Neural-network predictions for known or invented materials.

Formula & Symmetry & Theory & Single-crystal elastic constant C44 [GPa] \\
\hline
Hf6CuAs2 & P-62m & ML-r2SCAN & 102 \\
Y$_4$NiTe$_2$Pt$_3$ & Imm2 & ML-r2SCAN & 33 \\
Y$_{11}$Sc$_9$Ti$_2$Sb$_{22}$ & I4/m & ML-r²SCAN+rVV10 & 35 \\
MnMg$_3$Au$_2$ & Cmmm & ML-r2SCAN & 60 \\
Hg$_5$Tc$_2$Se$_{10}$ & P2$_1$/c & ML-r²SCAN+rVV10 & 11 \\
Ca$_2$CoCuN & P3m1 & ML-r2SCAN & 24 \\
La$_4$Al$_2$SC$_2$ & C2/m & ML-r²SCAN+rVV10 & 32 \\
Mn$_{37}$GaFe$_7$Cu$_3$Ru$_{28}$ & R$\bar{3}$m & ML-r2SCAN & 86 \\
low-cristobalite gallium phosphate & - & ML-r2SCAN & 31 \\
Sc$_5$W$_2$C$_7$ & Cmmm & ML-r2SCAN & 104 \\
Ca$_7$Y$_7$Zn$_7$In$_7$Ir & P$\bar{6}$m2 & ML-r2SCAN & 33 \\
CaAuIn & P$\bar{6}$2m & ML-r2SCAN & 37 \\
La$_2$Ga$_3$Si & Pmm2 & ML-r2SCAN & 61 \\
BPdZn$_2$ & P$\bar{3}$ & ML-r2SCAN & 46 \\
Ti$_3$Au$_2$IrGa$_3$ & P$\bar{6}$2m & ML-r2SCAN & 69 \\
ScHfAu$_6$ & P4/mmm & ML-r2SCAN & 52 \\
K$_6$CoS$_4$ & P6$_3$mc & ML-r²SCAN+rVV10 & 14 \\
BaPt3Al4 & P4/mmm & ML-r2SCAN & 42 \\
Mg$_4$Co$_2$Sn$_5$ & C2/m & ML-r2SCAN & 27 \\
Sr$_4$Ga$_6$O$_{12}$S & P2/c & ML-r2SCAN & 30 \\
VAlPdPt & I$\bar{4}$m2 & ML-r2SCAN & 113 \\
Hf$_2$NbAgRh & Pnma & ML-r2SCAN & 58 \\
BaCa$_2$In$_2$As$_4$ & C2/m & ML-r²SCAN+rVV10 & 22 \\
GeAl4 & Imma & ML-r2SCAN & 26 \\
Cr$_3$V$_2$W(PN$_4$)$_6$ & R3 & ML-r²SCAN+U & 97 \\
AlV$_4$Ni$_6$Mo$_2$Au$_6$ & P$\bar{3}$m1 & ML-r2SCAN & 36 \\
La$_3$Au$_2$Te & P$\bar{3}$m1 & ML-r²SCAN+rVV10 & 22 \\
SmBiSb & C2 & ML-r²SCAN+rVV10 & 34 \\
La5Sc5Al4In4 & Fm-3m & ML-r2SCAN & 37 \\
Y$_2$Te$_5$ & Cmcm & ML-r²SCAN+rVV10 & 15 \\
Sc$_2$ZrAuCu$_2$Al$_3$ & Amm2 & ML-r2SCAN & 65 \\
K$_3$Mn$_3$Sb$_4$Se$_{12}$ & Cc & ML-r²SCAN+rVV10 & 12 \\